All values below are estimates from a machine-learned model of what the named method would give, not calculations or measurements. Some random noise has been added.

When Cr(110) in contact with N-ended ε-TaN-type TaN(11-21) across an interface containing N at 12.9 atoms per nm² (remark: this method has passed no lab check, and failed one on pairs that react) is treated with ML-predicted r2SCAN+rVV10, the relaxed separation work (lower of the values for leaving the impurity on the film or on the substrate) is 1.8 J/m2.
ML-predicted r2SCAN puts the relaxed film-substrate work of separation for the Cu(001)/W5Si3-type W5Si3(101) boundary decorated with O at 11.6 atoms per nm² (remark: not checked against measurements) at about 0.71 J/m².
With ML-predicted r2SCAN, the work of adhesion (energy per area to part the interface into relaxed surfaces, leaving the impurity where the energy is lower) for B-ended CuAl2-type Mo2B(001) covered first with O impurities at 1.1e15 cm⁻² and then with In(101) (remark: not checked against measurements) is 0.33 J/m².
Q: What is the ML-predicted r2SCAN+rVV10 relaxed separation work for molybdenum disilicide-type WSi2(001) covered first with 3.9e14 atoms/cm² of H and then with Sn(100) (remark: this method has passed no lab check, and failed one on pairs that react)? A: about 1.8 J/m².
With the ML-predicted r2SCAN functional, the work of adhesion (energy per area to part the interface into relaxed surfaces, leaving the impurity where the energy is lower) for Pt(111) deposited over 0.38 ML of B on MgO(110) (rock salt structure) (remark: not checked against measurements) works out to 3.01 J/m².
ML-predicted r2SCAN+rVV10 predicts the relaxed separation energy per unit area for Pt(001) in contact with BiOCl(001) (matlockite structure) across an interface containing F at 1/2 monolayer coverage (remark: this method failed a lab check: a work of adhesion's change between two substrates) to be 0.7 J/m².
Method: ML-predicted r2SCAN+rVV10; property: film-substrate work of separation (including relaxation, with the impurity remaining on the surface where it is more stable); structure: a layer of Ru(0001) on a substrate of zircon-type YVO4(100) with 3/4 ML of Si sandwiched between them (remark: this method failed a lab check: a work of adhesion's change between two substrates); value: about 1.33 J/m².
ML-predicted r2SCAN+rVV10 | the Co(0001)/rutile-type TiO2(100) interface with 8.6 atoms/nm² of O (remark: this method failed a lab check: a work of adhesion's change between two substrates) | relaxed separation energy per unit area | about 0.4 J/m²
